Properties predicted by machine learning for possibly hypothetical materials (not first-principles results)

Formula  Space group  Case  Functional  Result
FeGaO3 (iron gallium oxide)  R-3c, rhombohedral  (11-20) surface  an ML model of the study of adsorption in HSE06+D4 (starting from r2SCAN's structures)  H2O adsorption energy (HSE06+D4) -1.19 eV
Rh-Cu-Li compound Rh3CuLi4  I4/mmm, tetragonal  (100) surface  ML-r2SCAN meta-GGA  r²SCAN adsorption energy of H -0.88 eV
Al3W  I-4  (102) surface  ML-r2SCAN meta-GGA  r²SCAN adsorption energy of O -2.04 eV
CdCuAgSnSe4  P2_1, monoclinic  (100) surface  ML-RPBE  RPBE ΔE_ads(*N) 2.53 eV
In-Pt-Mn compound InPt5Mn  P4/mmm, tetragonal  (100) surface  ML-RPBE  RPBE ΔE_ads(*O) 0.95 eV
Mn-Sn compound MnSn4  I4/mmm, tetragonal  (001) surface  ML-r2SCAN meta-GGA  r²SCAN adsorption energy of H 0.29 eV
TiSi2 (titanium silicide)  P6_222, hexagonal  (11-21) surface  ML-RPBE  RPBE ΔE_ads(*N) -1.12 eV
PrGe2Cu3  Imm2, orthorhombic  (101) surface  ML-RPBE  RPBE adsorption energy of OH -0.79 eV
CaSeO3  P21/m  (100) surface  an ML model of the study of adsorption in HSE06 (starting from r2SCAN's structures)  HSE06 adsorption energy of OH 2.31 eV
Mg2Sc2Te5 (magnesium scandium telluride)  P6_3/mmc, hexagonal  (21-30) surface  an ML model of the study of adsorption in HSE06 (starting from r2SCAN+rVV10's structures)  hybrid-DFT (HSE06) adsorption energy for *O -0.07 eV
Mn-Co-Rh compound MnCo2Rh  P4/mmm, tetragonal  (111) surface  ML-RPBE  RPBE ΔE_ads(*N) -0.43 eV
CaPdGe (calcium palladium germanide)  I4_1md, tetragonal  (116) surface  ML-r2SCAN meta-GGA  r²SCAN adsorption energy of H -0.42 eV
Co2IrS (cobalt iridium sulfide)  Fm-3m, cubic  (211) surface  ML-BEEF-vdW, on RPBE's structures  energy of adsorption E_ad of sulfur at the BEEF-vdW level -1.40 eV
Fe7RhS12 (iron rhodium sulfide)  P-1, triclinic  (100) surface  an ML model of the study of adsorption in HSE06+D4 (starting from r2SCAN's structures)  OH adsorption energy (HSE06+D4) 0.57 eV
NiBi2P (nickel bismuth phosphide)  P4mm, tetragonal  (001) surface  an ML model of the study of adsorption in HSE06+D4 (starting from r2SCAN's structures)  H* adsorption energy ΔE_ads (hybrid DFT, HSE06+D4) 0.29 eV
Cu2Ge  I4/mmm  (112) surface  ML-RPBE  RPBE ΔE_ads(*C) 3.65 eV
Zr5Sn2Si2 (zirconium tin silicide)  Pnma, orthorhombic  (010) surface  ML-RPBE  RPBE ΔE_ads(*O) -2.24 eV
TiBe11Si  I4/mcm  (211) surface  an ML model of the study of adsorption in HSE06+D4 (starting from r2SCAN+rVV10's structures)  CO adsorption energy (HSE06+D4) -2.42 eV
Fr2Rb2DyCu3S5  P-1, triclinic  (001) surface  an ML model of the study of adsorption in HSE06+D4 (starting from r2SCAN+rVV10's structures)  O* adsorption energy ΔE_ads (hybrid DFT, HSE06+D4) 1.62 eV
Co-W compound Co2W7  P-31m, trigonal  (2-1-11) surface  an ML model of the study of adsorption in HSE06+D4 (starting from r2SCAN's structures)  Cl* adsorption energy ΔE_ads (hybrid DFT, HSE06+D4) -2.29 eV
Cu5Cd2BeGe2Te10  C2, monoclinic  (010) surface  ML-RPBE  RPBE ΔE_ads(*H) 0.32 eV
Nb-Co-In compound Nb2Co2In  P4/mbm, tetragonal  (101) surface  ML-r2SCAN meta-GGA  r²SCAN adsorption energy of F -1.99 eV
ordered GeTe0.5S0.5  R-3m, rhombohedral  (10-14) surface  an ML model of the study of adsorption in HSE06 (starting from r2SCAN+rVV10's structures)  hybrid-DFT (HSE06) adsorption energy for *H 0.62 eV
Ba-Ca-Rh-In compound BaCa2RhIn  P4/mmm, tetragonal  (201) surface  ML-r2SCAN meta-GGA  r²SCAN adsorption energy of N -0.88 eV
Al2IrO6 (aluminum iridium oxide)  P4_2/mnm, tetragonal  (110) surface  ML-RPBE  RPBE ΔE_ads(*Cl) 0.37 eV
Au2OSe2  P4/nmm, tetragonal  (001) surface  an ML model of the study of adsorption in HSE06+D4 (starting from r2SCAN+rVV10's structures)  H* adsorption energy ΔE_ads (hybrid DFT, HSE06+D4) 0.23 eV
CuZr2O5 (copper zirconium oxide)  Cc, monoclinic  (010) surface  ML-RPBE  RPBE adsorption energy of OH 0.55 eV
Hf-Pd-Ag-Bi compound Hf4Pd3AgBi4  Pm, monoclinic  (210) surface  ML-r2SCAN meta-GGA  r²SCAN adsorption energy of S -2.49 eV
Er-Zn compound Er6Zn23  Fm-3m, cubic  (110) surface  an ML model of the study of adsorption in HSE06 (starting from r2SCAN's structures)  hybrid-DFT (HSE06) adsorption energy for *S -3.31 eV
Mo-Ru compound MoRu3  P6_3/mmc, hexagonal  (0001) surface  an ML model of the study of adsorption in HSE06+D4 (starting from r2SCAN's structures)  HCOO adsorption energy (HSE06+D4) -2.28 eV
Fe-Cu-In compound FeCuIn2  P4/mmm, tetragonal  (113) surface  ML-RPBE  RPBE ΔE_ads(*H) -0.13 eV
Sr5La4Cu3Bi6As6  Cmmm, orthorhombic  (110) surface  ML-r2SCAN meta-GGA  r²SCAN adsorption energy of S -1.71 eV